Rh in dilute solid solution in hexagonal ruthenium [#194] was studied in ML-r²SCAN, where its enthalpy of dissolution of the solute from its elemental form equals 0.0 eV.
Within ML-r2SCAN+rVV10, KAlSnSb2 [P3m1] is found to have a formation energy per atom of -0.3 eV per atom.
monoclinic yttrium borohydride [#6] was studied in ML-r²SCAN, where its conduction-band effective mass equals 1.4 mₑ.
Within ML-RPBE, the tetragonal Au$_2$Ga$_3$ (121) surface [#83] is found to have an adsorption energy of CO calculated with the RPBE functional of -0.1 eV.
Within ML-r²SCAN, orthorhombic Ir$_3$Cu$_3$Au$_2$ [#47] is found to have a modulus of rigidity (G) of 70 GPa.
an orthorhombic Ca$_2$Si(001)/hexagonal BaTiSi$_3$O$_9$(0001) heterostructure was studied in ML-r2SCAN+rVV10 with HSE06 band edges, where its hole barrier from the film into the substrate equals 4.1 eV.
Scandium diffusing interstitially in cubic Sc$_2$CoS$_4$ [#227] (ion charge: 2, path: the easiest) was studied in ML-HSE06 on a learned potential's paths, where its diffusion barrier equals 1.4 eV.
Within ML-r²SCAN, amorphous Si$_{0.71}$Sc$_{0.22}$Sr$_{0.07}$O$_{0.95}$N$_{0.58}$ (remark: a learned potential made the glass) is found to have a predicted gap with tail states of 3.2 eV.
Within ML-r2SCAN, quasi-harmonic to first order, rhombohedral PtZr$_2$V [#166] is found to have a mean linear thermal expansion coefficient at 300 K from r2SCAN of 8 ppm/K.
Sr2H3Cl [P-3m1] was studied in ML-r2SCAN and HSE06, where its optical dielectric constant equals 3.6.
Within ML-r²SCAN, rhombohedral ordered ZnTe$_{0.75}$S$_{0.25}$ [#160] is found to have a modulus of rigidity (G) of 26 GPa.
the InGaP (75% In)–In$_{0.1875}$Al$_{0.375}$Ga$_{0.4375}$P heterointerface, strained to Al$_{0.9375}$Ga$_{0.0625}$P (001) was studied in ML-HSE06 + spin-orbit coupling (remark: this method failed a lab check), where its electron barrier from the first layer into the second layer equals 0.1 eV.
Within ML-r²SCAN, tetragonal AgSiNH$_2$S$_2$ [#122] is found to have a bulk modulus B of 45 GPa.
the tetragonal MgErAsO (102) surface [#129] was studied in ML-r²SCAN, where its meta-GGA (r2SCAN) adsorption energy for *F equals -1.5 eV.
amorphous SiO2/HfO2 with an oxide layer of 75% U and 25% Be was studied in ML-r²SCAN (remark: a learned potential made the glass; this method failed a lab check; the HfO2 is largely crystalline), where its threshold voltage shift ΔV$_{th}$ equals -0.14 V.
trigonal NiAgNa$_2$F$_8$ [#163] was studied in ML-r²SCAN, where its hole mass equals 15 mₑ.